Neural-network predictions for materials that may not exist

[ML-r²SCAN] amorphous HfO2 covered by crystalline Y3WN4, with 2 O/nm² at the interface (remark: a learned potential made the glass): work of separation W_sep without relaxation = 3.9 J/m^2
[ML-r²SCAN] BAsTe3 (C2/m), (1 0 0)-oriented surface: ionisation energy = 4.8 eV
[ML-r2SCAN+rVV10] amorphous Si60In40 oxide (remark: a learned potential made the glass): E_form = -2.5 eV atom⁻¹
[ML-r2SCAN with HSE06 band edges] GaAgSiS4 (I-4), substitutional F impurity at the S site (remark: further charges may be stable): trap level Et − Ev (0/-) = 2.2 eV
[ML-r2SCAN+rVV10] a-Ge25Sb30Te45 (at.%) (remark: a learned potential made the glass): gravimetric density = 5.7 g cm⁻³
[ML-r²SCAN] a-Ta2O5–Ga2O3–HfO2 (49.5 mol% Ta2O5, 30.6 mol% Ga2O3, 19.8 mol% HfO2) (remark: a learned potential made the glass): static relative permittivity = 15
[ML-r2SCAN+rVV10 with HSE06 band edges] Sc2Si2O7(110)/Zr(0001) interface: Ec − EF at the interface = 1.4 eV
[ML-HSE06 on a learned potential's paths] La2Sn2O7 (Fd-3m), La migration by the vacancy mechanism, charge: 3, path: the easiest: migration energy = 2.8 eV